{"compound": "amorphous Te63Nb27Bi10 oxide", "method": "ML-r2SCAN+rVV10", "remark": "a learned potential made the glass", "Young's modulus [GPa]": 52}
{"compound": "75.7SiO2·18.3Ta2O5·5.9HfO2 glass", "method": "ML-r2SCAN+rVV10", "remark": "a learned potential made the glass", "Young's modulus [GPa]": 69}
{"compound": "amorphous Si41La35B24 oxynitride with 42% N", "method": "ML-r2SCAN+rVV10", "remark": "a learned potential made the glass", "Young's modulus [GPa]": 88}
{"compound": "Si21C69N10 glass (mass density 2.683 g cm⁻³)", "method": "ML-r2SCAN+rVV10", "remark": "a learned potential made the glass", "Young's modulus [GPa]": 275}
{"compound": "amorphous Ta43Al29Hf28 oxide", "method": "ML-r2SCAN+rVV10", "remark": "a learned potential made the glass", "Young's modulus [GPa]": 118}
{"compound": "(SnO2)0.78(Ga2O3)0.14(In2O3)0.079 glass", "method": "ML-r2SCAN+rVV10", "remark": "a learned potential made the glass", "Young's modulus [GPa]": 128}
{"compound": "glassy Ti54Ta37Cu9", "method": "ML-r2SCAN", "remark": "a learned potential made the glass; the modulus is about 15% above a fully relaxed glass's", "Young's modulus [GPa]": 98}
{"compound": "51.9Ta2O5·33.3Y2O3·14.8BaO glass", "method": "ML-r2SCAN+rVV10", "remark": "a learned potential made the glass", "Young's modulus [GPa]": 94}